About these data: all values are estimated by a machine-learned model of the named method and are neither calculated nor measured. Some random noise has been added.

For reference, the surrogate r2SCAN work of separation (relaxed separated slabs minus the joined interface, per unit area, with the impurity on its preferred side) for Rh(001) on zircon-type ZrSiO4(101) with Cl at a dose of 2.5e14 cm^-2 where the two meet (remark: not checked against measurements) is 0.44 J/m2.
The surrogate r2SCAN+rVV10 relaxed film-substrate work of separation for the Al3Sc(111)/B-ended aluminium diboride-type VB2(0001) boundary decorated with a sheet density of 2.6e14 O atoms per cm² (remark: this method has passed no lab check, and failed one on pairs that react) is 2.9 J/m².
In surrogate r2SCAN, the relaxed interfacial work of separation associated with the interface between Nb(110) and rock salt-type LiF(110) containing Cl at a coverage of 1/4 ML (remark: not checked against measurements) is about 0.20 J/m2.
Using surrogate r2SCAN, we find that the work of adhesion (energy per area to part the interface into relaxed surfaces, leaving the impurity where the energy is lower) for an interface holding C at a dose of 4.0e14 cm^-2 between Au(001) and Y2SiO5(-111) (X2 oxyorthosilicate structure) (remark: not checked against measurements) is 0.01 J/m².
The separation energy per unit area (after relaxation, impurity kept on the side that minimizes the energy) for the CuZn(110)/CuAl2-type Ni2B(101) boundary decorated with 0.56 ML of O (remark: not checked against measurements), according to surrogate r2SCAN, is 0.8 J/m².
For Ti-ended Ti3AlC2(0001) (312 MAX structure) coated with Ni(111), with 3.1 atoms/nm² of B at the boundary (remark: this method has passed no lab check, and failed one on pairs that react), the relaxed work of separation (cost per unit area of detaching the film, with the impurity on the more favourable face) at the surrogate r2SCAN+rVV10 level of theory is about 5.1 J/m².
For the work of separation after relaxation of the La(111)/W-ended tungsten carbide-type WC(0001) interface with Zr at an areal density of 11.4 nm^-2 (remark: this method has passed no lab check, and failed one on pairs that react), surrogate r2SCAN+rVV10 yields 2.3 J/m2.
The surrogate r2SCAN data give the relaxed work of separation for an overlayer of Pd(001) on Sr-ended SrSnO3(010) (orthorhombic perovskite structure) with 12.3 F atoms per square nanometre at the buried interface (remark: not checked against measurements) as 1.4 J/m2.
When the interface between Cd(0001) and B-ended aluminium diboride-type ScB2(11-21) containing 1.2e15 N atoms per square centimetre (remark: this method has passed no lab check, and failed one on pairs that react) is treated with surrogate r2SCAN+rVV10, the relaxed separation energy per unit area is about 0.70 J/m².
We report the surrogate r2SCAN relaxed work of adhesion for the Ag(111)/Ti-ended Mn5Si3-type Ti5Si3(0001) stack with 2.1e14 Si atoms per square centimetre between the layers (remark: not checked against measurements) as about 1.8 J/m².
Based on surrogate r2SCAN+rVV10, the interfacial work of separation for TaN-ended Ta2N(-12-11) (ε-Fe2N structure) coated with TiN(001), with F impurities at 4.9e14 cm⁻² at the boundary (remark: this method has passed no lab check, and failed one on pairs that react) is estimated at about 1.0 J/m2.
Note on an interface holding 11.8 atoms/nm² of Cl between Nb(110) and N-ended Ta2N(-12-11) (ε-Fe2N structure) (remark: not checked against measurements): separation energy per unit area (after relaxation, impurity kept on the side that minimizes the energy) with surrogate r2SCAN is 0.96 J/m².
With exchange and correlation described by surrogate r2SCAN, the relaxed work of separation (impurity left on the energetically preferred surface) for an overlayer of Bi(0001) on CoSi2(110) (fluorite structure) with 5.0 atoms/nm² of Cr at the buried interface (remark: not checked against measurements) is 0.9 J/m².
The surrogate r2SCAN+rVV10 functional places the relaxed separation energy per unit area for the Ag(001)/corundum-type In2O3(0001) interface after the addition of H at 1/3 monolayer coverage (remark: this method failed a lab check: a work of adhesion's change between two substrates) at about 0.9 J/m2.
Within the surrogate r2SCAN approximation, the relaxed work of separation (impurity left on the energetically preferred surface) for NiAl(110) on Ti-ended aluminium diboride-type TiB2(0001) with 12.6 atoms of F per square nanometre where the two meet (remark: not checked against measurements) takes the value 0.22 J/m2.
With the surrogate r2SCAN+rVV10 functional, the relaxed separation work for a film of Au(111) on Re-ended rhenium diboride-type ReB2(0001) with F at an areal density of 11.8 nm^-2 at the interface (remark: this method has passed no lab check, and failed one on pairs that react) works out to 0.5 J/m².
